Estimates for ideal, clean interfaces

[ML-estimated r2SCAN+rVV10] cubic Ir(111) deposited on orthorhombic CuSbS2(001) (remark: this method failed a lab check: work of separation): work of separation = 1.94 J/m2
[ML-estimated r2SCAN+rVV10] fcc Pt(100) deposited on hexagonal Hf(10-11): work of separation = 6.75 J/m2